compound  functional  remark  ΦBn [eV]
tetragonal NbP (101) on top of cubic InP (100)  ML-r2SCAN+rVV10 with HSE06 band edges  this method failed a lab check  0.53
cubic Nb3Sn (100) on top of tetragonal AuI (001)  ML-r2SCAN+rVV10 with HSE06 band edges  this method failed a lab check  1.74
cubic ZrRu (100) on top of cubic ScN (100)  ML-r2SCAN+rVV10 with HSE06 band edges  this method failed a lab check  0.04
P-3m1 HfTe2(0001) on Pmn21 Ag3PSe4(010)  ML-r2SCAN+rVV10 with HSE06 band edges  this method failed a lab check  0.66